Neural-network predictions for materials that may not exist (not first-principles results)

silver platinum rhodium fluoride AgPtRhF₆ (P312, #149) / ML-r2SCAN+U and HSE06 / largest longitudinal d 4.7 pC/N
Ti₃Ni₂Ru intermetallic (P4/mmm, #123) / ML-r2SCAN / reflectance (550 nm) 46.0 %
Pr₂Si₂S₇ (P1, #1) / ML-r2SCAN shifted to the HSE06 gap / birefringence at 589 nm 0.055
Fe₆Sn₂In intermetallic (Fm-3m, #225) / ML-r2SCAN / hydrostatic bulk modulus 115 GPa
WN(10-12)/SrCuAs(0001), fit 2 / ML-r2SCAN+rVV10 with HSE06 band edges (remark: this method failed a lab check) / hole barrier -0.31 eV
Ge₇IrO₁₆ (P2, #3) / ML-HSE06 / estimated band gap with spin-orbit coupling 1.88 eV
Zr₃VFe₁₅Ru₅ intermetallic (I4/mmm, #139) / ML-r2SCAN / permittivity at 633 nm (ε2) 28.3
calcium zirconium oxide Ca₂Zr₃O₈ (C2/m, #12) / ML-r2SCAN / cohesive energy 6.96 eV/atom